Machine-learning estimates, not calculations

formula; method; work of separation [J/m²]
orthorhombic CuSe2(001)/anti-ThCr2Si2-type Gd2BiO2(001); surrogate r2SCAN+rVV10; 3.11